Surrogate-model predictions

- GaAs [F-43m], Fe migration by the interstitial mechanism, zinc-blende, charge +2: surrogate HSE06 migration barrier 0.63 eV
- hexagonal CSi [P6₃mc, #186], As hopping between interstitial positions, 4H, doubly positive: ML-r²SCAN migration barrier 2.27 eV
- hexagonal BN [P6₃/mmc, #194], vacancy-mediated I diffusion on the N sublattice, hexagonal, triply positive: ML-r²SCAN migration barrier 5.37 eV
- cubic CdTe [F-43m, #216], vacancy-mediated W diffusion on the Cd sublattice, zinc-blende, doubly negative: surrogate r²SCAN migration barrier 1.59 eV
- tetragonal O₂Ti [I4₁/amd, #141], H hopping between interstitial positions, anatase, singly negative: ML-HSE06 migration barrier 0.68 eV
- cubic C [Fd-3m, #227], Re hopping between interstitial positions, diamond-cubic, net charge 0: estimated r²SCAN migration barrier 3.65 eV
- WSe2 [P63/mmc], Sc migration by the interstitial mechanism, bulk 2H, charge +3: surrogate HSE06 migration barrier 1.27 eV
- Al2O3 [R-3c], Ta migration by the interstitial mechanism, corundum, charge +1: ML-r²SCAN migration barrier 2.7 eV
- rhombohedral LiO₃Ta [R3c, #161], Sn hopping between interstitial positions, rhombohedral, doubly positive: ML-r²SCAN migration barrier 1.56 eV